Approximate values from a learned model for materials that may not exist (not simulated directly).

formula  symmetry  functional  result
Ni₄CrMg₆Ca₆O₂₀  P4/mmm  ML-r2SCAN+U  absolute spin polarisation at the Fermi level 97.0 %
lithium thallium uranium sulfide LiTl₂U₂S₆  C2/m  ML-r2SCAN+rVV10  reflectance dip wavelength 592 nm
Sc2Pd4Al3  Cmce  ML-r2SCAN meta-GGA  luminous transmittance T_lum for a 10 nm thin film 33.6 %
C₁₀H₁₅N₅O₄  P2₁  ML-r2SCAN meta-GGA  magnitude of d_h 1.99 pC/N
nickel gallium chloride NiGa₇Cl₁₂  R-3  ML-HSE06 hybrid DFT  estimated E_gap with SO coupling 2.11 eV
Ba2SnZn  P63/mmc  ML-r2SCAN+rVV10  imaginary part of the dielectric constant due to interband transitions at 2 eV 14.8
nickel copper arsenide Ni₅CuAs₂  I4/mmm  ML-r2SCAN+rVV10  maximum local magnetic moment 0.287 μB
MnFeF  Pmn21  ML-r2SCAN meta-GGA  estimated E_gap with SO coupling 0.02 eV
Ba₂Sr₂P₂O  I4/mmm  ML-HSE06 hybrid DFT  below-gap reflectance 0.193
ScW2CoC3  Cmcm  ML-r2SCAN meta-GGA  Young's modulus (Y) 397 GPa
lithium actinium scandium sulfide LiAc₂ScS₅  Cmc2₁  ML-r2SCAN meta-GGA  V/N 22.9 Å³ per atom
NdZn₂SbO₆  P2₁/c  ML-r2SCAN shifted to the HSE06 gap  direct absorption onset at α = 1 μm⁻¹ 4.71 eV
SrAu₂Cd₅ intermetallic  Immm  ML-r2SCAN meta-GGA  real part of the dielectric function at 633 nm -17.5
ZnCu3Ag  P-1  ML-r2SCAN meta-GGA  elastic stiffness constant C11 206 GPa
Ba2Ir3InGa4  P-4m2  ML-r2SCAN meta-GGA  real part of the dielectric function at 633 nm -3.7
Zn3Si2Rh8S3  I4/mmm  ML-r2SCAN meta-GGA  plasmonic figure of merit −ε′/ε″ at 633 nm 0.05